* orthorhombic Au₂O₇Se₂ (Pba2): ML-r2SCAN+rVV10 mean atomic volume 14 A^3/atom